1. BaB2Se4 (Cccm), H at an interstitial site (H_i): ML-r²SCAN+rVV10 with HSE06 band edges (remark: further charges may be stable) transition level above valence band (+1/0) 1.13 eV
2. Ba2Sn (Pnma), interstitial Ba: ML-r²SCAN with HSE06 band edges (remark: further charges may be stable) transition level above valence band (+1/0) 0.29 eV
3. MgCdO2 (Cm), H at an interstitial site (H_i): ML-HSE06 (remark: further charges may be stable) transition level above valence band (+1/0) 2.38 eV
4. Ca2BiF (P21/c), H at an interstitial site (H_i): ML-r²SCAN+rVV10 with HSE06 band edges (remark: further charges may be stable) transition level above valence band (+1/0) 0.39 eV
5. HgGa4As4S (R3m), antisite S on the As sublattice (S_As): ML-HSE06 (remark: further charges may be stable) transition level above valence band (+1/0) 1.09 eV
6. P-copper(I) tetrathiomolybdate, Li at an interstitial site (Li_i): ML-DD-RSH-CAM (remark: further charges may be stable) transition level above valence band (+1/0) 1.56 eV
7. ZrO2 (P21/c), N on O's site: ML-DD-RSH-CAM (remark: further charges may be stable) transition level above valence band (+1/0) 2.53 eV
8. YSc3Se6 (P21/m), H at an interstitial site (H_i): ML-DD-RSH-CAM (remark: further charges may be stable) transition level above valence band (+1/0) 1.19 eV
9. Ga2SbSe4 (P4/nnc), H at an interstitial site (H_i): ML-DD-RSH-CAM (remark: further charges may be stable) transition level above valence band (+1/0) 1.43 eV
10. strontium metaborate (SrB2O4) (Pbcn), Cl at the O position (Cl_O): ML-HSE06 (remark: further charges may be stable) transition level above valence band (+1/0) 4.71 eV
11. tin(IV) nitride (Sn3N4) (Fd-3m), Sb at the Sn position (Sb_Sn): ML-r²SCAN with HSE06 band edges (remark: further charges may be stable) transition level above valence band (+1/0) 1.59 eV
12. Zn7P10 (Fdd2), O at the P position (O_P): ML-r²SCAN with HSE06 band edges (remark: further charges may be stable) transition level above valence band (+1/0) 1.61 eV
13. Ga2GeO5 (C2/c), interstitial Ga (Ga_i): ML-HSE06 (remark: further charges may be stable) transition level above valence band (+1/0) 4.53 eV
14. Ni2GaAlS5 (P63mc), P on S's site: ML-r²SCAN+rVV10 with HSE06 band edges (remark: further charges may be stable) transition level above valence band (+1/0) 0.32 eV
15. CsTlSbF5 (Cmcm), interstitial Tl: ML-r²SCAN with HSE06 band edges (remark: further charges may be stable) transition level above valence band (+1/0) 3.54 eV
16. Cd3SiO5 (P4/nmm), C on O's site: ML-r²SCAN with HSE06 band edges (remark: further charges may be stable) transition level above valence band (+1/0) 2.03 eV